A fitted model's guesses for known or invented materials (not calculations):

We ran ML-r²SCAN on Rh2Mn2Ir2GaPt (P-4m2) and found that its Young's modulus of elasticity is 276 GPa.

When Rh2S2Y7 (No. 44) is calculated with ML-r²SCAN, the width of the energy range where the principal components of Re ε differ in sign is 0.00 eV.

When Er3Hg3Sc2Sn4 (No. 5) is calculated with ML-r²SCAN, the unscreened plasma energy of the conduction electrons is 2.8 eV.

We ran ML-r²SCAN on GaAgTl4Sn2 (R-3m) and found that its elastic modulus c44 is 8 GPa.